# Output of a DFT surrogate for known or invented materials

CrS4Sr (space group Cmcm, #63), (010) slab, from the bulk band edges | ML-r²SCAN+U | ionization potential 6.11 eV
monoclinic Pt5Se4 (001)/hexagonal Si3N4 (10-10) interface | ML-r²SCAN+rVV10 with HSE06 band edges (remark: this method failed a lab check) | electron barrier 4.41 eV
CdMo2O8Sr (space group I-4m2, #119) | ML-DFT-r2SCAN | bulk modulus 77 GPa
B0.42Si0.35Ga0.23O1.55N0.08 glass | ML-DFT-r2SCAN (remark: a learned potential made the glass) | static dielectric constant 4.94
WSe2 monolayer–a-Ti0.7Hf0.3O2 interface | ML-r²SCAN with hybrid band edges (remark: a learned potential made the glass; this method failed a lab check) | electron barrier -0.01 eV
amorphous Zn83Ga10W7 oxide | ML-r²SCAN+rVV10 (remark: a learned potential made the glass) | formation energy -1.69 eV/atom
β-Al0.5In0.25Ga1.25O3/β-Al1.5In0.25Ga0.25O3 heterostructure, pseudomorphic on β-Ga2O3(010) | an ML model of a dielectric-dependent hybrid + spin-orbit coupling (remark: this method failed a lab check) | electron barrier from the first layer into the second 0.74 eV
SiO2–Y2O3–Bi2O3 glass (89.5 mol% SiO2, 6.6 mol% Y2O3, 3.9 mol% Bi2O3) | ML-DFT-r2SCAN (remark: a learned potential made the glass) | static dielectric constant 5.77